Estimated by a model fitted to DFT

crystal	theory	remark	separation work [J m-2]
film of hexagonal hafnium (101̄0) on tetragonal tin dioxide (110)	ML-estimated r2SCAN+rVV10	this method failed a lab check: work of separation	3.68
film of monoclinic Ni₃Sn₄ (201̄) on hexagonal cadmium sulfide (101̄0)	ML-estimated r2SCAN+rVV10	this method failed a lab check: work of separation	1.1
I41md NbP(001) on I-4 Cu2ZnSnS4(001)	ML-estimated r2SCAN+rVV10	this method failed a lab check: work of separation	3.02
P63/mmc Zn(0001) on Pnma Ca2SiO4(100)	ML-estimated r2SCAN+rVV10	this method failed a lab check: work of separation	0.8